These calculated values have been blurred a little, so none is exact

approximate HSE06 run on aluminum nitride, defect pair of N-site C and Al-site Zr finished: complex binding energy (positive means attraction) for C_N× + Zr_Al• -> (C_N–Zr_Al)• = 0.4 eV
approximate HSE06 run on fluorite calcium fluoride, defect pair of F-site O and the F vacancy finished: complex binding energy (positive means attraction) for O_F× + V_F• -> (O_F–V_F)• = 0.69 eV
approximate HSE06 run on alpha-quartz silicon dioxide, defect pair of Si-site Al and Si-site Al finished: complex binding energy (positive means attraction) for Al_Si× + Al_Si• -> (Al_Si–Al_Si)• = 0.58 eV
approximate HSE06 run on ferroelectric orthorhombic hafnia, defect pair of Hf-site Ti and the Hf vacancy (remark: Ti_Hf–v_Hf(-4) may not be converged; Ti_Hf–v_Hf can rearrange into a lower defect; v_Hf(-4) may not be converged; v_Hf can rearrange into a lower defect) finished: complex binding energy (positive means attraction) for Ti_Hf× + V_Hf′′′′ -> (Ti_Hf–V_Hf)′′′′ = 0.56 eV